Machine-learning estimates, not calculations

| formula | functional | remark | W_sep [J m⁻²] |
|---|---|---|---|
| PtSi (101) (Pnma) grown on TiO2 (110) (P4_2/mnm) | ML-r²SCAN+rVV10 | this method failed a lab check: work of separation | 0.96 |
| Pb (111) (Fm-3m) grown on Na (100) (Im-3m) | ML-r²SCAN+rVV10 | - | 0.74 |
| P6/mmm YB2(10-11) on Pm-3m HoHg(100) | ML-r²SCAN+rVV10 | - | 2.53 |
| NiGe (011) (Pnma) grown on Tm2O2S (0001) (P-3m1) | ML-r²SCAN+rVV10 | this method failed a lab check: work of separation | 1.24 |